Estimates, from a fitted model

For each compound: ML-estimated elastic stiffness c_11 [GPa]; ML-estimated shear modulus [GPa]; ML-estimated Debye temperature [K]; ML-estimated atomic volume Ω [Å³]
Cs2EuF5 | 50, 12, 184, 23
Ti2Fe2S7 (space group Fd-3m) | 116, 35, 366, 18.0
Er0.6Ho0.4AgSn | 137, 43, 265, 23
AlGa2As1.8P1.2 | 143, 47, 381, 22
Br5RbSr2 | 37.5, 8, 149, 36
PbMg0.1Nb0.9O3 | 165, 44, 317, 13.8
LaGeC (space group P4/nmm) | 133, 43, 307, 20
MoTeY | 142, 39, 248, 24